Crystal, Symmetry, Case, Method, Remark, Result
Y2Hf15Pt9Pb, P4/nmm, -, ML-r²SCAN, -, bulk modulus B 127 GPa
ScV3C2As2, "P3m1, No. 156", -, ML-r²SCAN, -, shear elastic modulus 118 GPa
tritin tetroxide (Sn3O4), "P4_2/mbc, No. 135", "N_{O}, at the chemical potential limit most favorable to the defect", ML-r²SCAN with HSE06 band edges, further charges may be stable, formation energy (EF = Eg/2) 1.44 eV
amorphous Si12Te88, -, -, ML-r²SCAN with HSE06's shift, a learned potential made the glass; this method failed a lab check, predicted Tauc band gap 0.65 eV
amorphous Zr34Al33Hf19La14 oxynitride with 50% N, -, -, ML-r²SCAN with HSE06's shift, a learned potential made the glass; this method failed a lab check, predicted Tauc band gap 3.36 eV
Sm4Hf3O12, "P-1, No. 2", (01-2) slab, ML-r²SCAN, -, E_surf 1.04 J/m^2
CaBr2·6H2O, "P321, No. 150", "F_{O}, at the chemical potential limit most favorable to the defect", ML-r²SCAN+rVV10 with HSE06 band edges, further charges may be stable, formation energy (EF = Eg/2) 2.09 eV
Pm-3m VRh3(111) on Pmna PdP2O6(210), -, -, ML-r²SCAN+rVV10 with HSE06 band edges, this method failed a lab check, electron Schottky barrier 2.46 eV
TaSe2/SnS2 monolayer, -, -, ML-r²SCAN+rVV10, -, energy per unit area to separate the interface into unrelaxed slabs 0.24 J/m^2
Y6Pd2Zn, "P6mm, No. 183", -, ML-r²SCAN, -, resistivity ρ at 300 K 233 μΩ cm
R-3m Sr3V2O8(01-15) on P63/mmc WSe2(0001), -, -, ML-r²SCAN+rVV10 with HSE06 band edges, -, valence band discontinuity ΔEv (positive if higher in Sr3V2O8) -2.57 eV
amorphous Hf65Nb19Bi16 oxide, -, -, ML-r²SCAN, a learned potential made the glass, static relative permittivity εr 21.5
MnGaIO6, P-31c, -, ML-r²SCAN, -, static relative permittivity 11.2
AgMg2ScTe4, I-42m, "(001) surface, from the bulk band edges", ML-r²SCAN+rVV10, -, valence band maximum below the vacuum level 6.81 eV
Ge3Rh, "Pm-3m, No. 221", "neutral V_{Rh}, Rh-rich", ML-r²SCAN, -, defect formation enthalpy ΔHf 1.78 eV
CsNdTe4, "P4/nbm, No. 125", -, ML-HSE06, 4f levels left out, predicted energy band gap 0.79 eV